All values below are estimates from a machine-learned model of what the named method would give, not calculations or measurements. Some random noise has been added.

The segregation energy (final minus initial energy as the dopant leaves the semiconductor interior for the best interface site) for an interface between Re and Ge(001) containing Bi substituting for Ge (remark: an idealized interface), according to ML-estimated DFT (r2SCAN), is about -1.1 eV.
Result for one S atom in an interstitial position where Ir$_{2}$Si meets Si(110) (remark: an idealized interface), ML-estimated DFT (r2SCAN) level, best-site segregation energy (interface minus semiconductor interior): about -1.84 eV.
Based on ML-estimated DFT (r2SCAN), the energy of segregation (dopant at the optimal interface site minus dopant in the semiconductor) for one As atom in place of a host Ge atom at the interface of Ge(110) with an overlayer of FeGe (FeSi type) (remark: an idealized interface) is estimated at -1.19 eV.
ML-estimated DFT (r2SCAN) solute segregation energy (energy with the dopant at its preferred interface site less that with it in the semiconductor) for the HfZn$_{2}$/Si(110) heterointerface hosting the B-on-Si substitution (remark: an idealized interface): -0.6 eV.
For reference, the ML-estimated DFT (r2SCAN) segregation energy (best interface site versus semiconductor bulk, negative values favour pile-up) for the W interstitial located at the Si(111)/Ti$_{3}$Pt$_{5}$ boundary (remark: an idealized interface) is -2.47 eV.
Going by ML-estimated DFT (r2SCAN), the energy of segregation (dopant at the optimal interface site minus dopant in the semiconductor) for a single Co interstitial at the boundary between Ge(001) and a film of a-AlLaO$_{3}$ (remark: an idealized interface; a learned potential made the glass) should be -0.55 eV.
Here the segregation energy per dopant atom for a single Cl interstitial sitting between the GdSi$_{2}$ film and the Si(110) surface (remark: an idealized interface) is given by ML-estimated DFT (r2SCAN) as about -6.6 eV.
